Neural-network predictions for real and hypothetical materials

According to ML-r2SCAN, Ge<sub>4</sub>Mo<sub>2</sub>Y<sub>3</sub> (space group C2/m) has a smallest principal value of unscreened ħω_p of 1.8 eV.
At the ML-r2SCAN level, BaBi<sub>2</sub>Zn (space group Immm) shows a smallest principal value of unscreened ħω_p of 0.8 eV.
According to ML-r2SCAN, AlV2Fe4Co2 (space group Cmmm) has a smallest principal value of unscreened ħω_p of 2.9 eV.
According to ML-r2SCAN, Mg<sub>2</sub>Y (space group R-3m) has a smallest principal value of unscreened ħω_p of 3.8 eV.
At the ML-r2SCAN level, GaPdSe<sub>4</sub> (space group C2/m) shows a smallest principal value of unscreened ħω_p of 2.2 eV.
At the ML-r2SCAN level, Mg<sub>4</sub>Sc<sub>5</sub>Y (space group P4/mmm) shows a smallest principal value of unscreened ħω_p of 2.1 eV.
According to ML-r2SCAN, Sc3Pd2Ir7 (space group P-3m1) has a smallest principal value of unscreened ħω_p of 2.5 eV.
According to ML-r2SCAN, PdSc<sub>6</sub>Sn<sub>6</sub>Zn<sub>2</sub> (space group R-3m) has a smallest principal value of unscreened ħω_p of 2.1 eV.